Values estimated by a neural network for known or invented materials.

Re(10-10) contact to ML PbI2 by ML-r2SCAN+rVV10 with HSE06 band edges (remark: this method failed a lab check) → electron barrier height -0.14 eV
NiAl(110) contact to ML GeS by ML-r2SCAN+rVV10 with HSE06 band edges (remark: this method failed a lab check) → electron barrier height 1.15 eV
monolayer ZrNCl on Pb(100) by ML-r2SCAN+rVV10 with HSE06 band edges (remark: this method failed a lab check) → electron barrier height 0.17 eV
Cu3Au(111) contact to ML PbI2 by ML-r2SCAN+rVV10 with HSE06 band edges (remark: this method failed a lab check) → electron barrier height 0.00 eV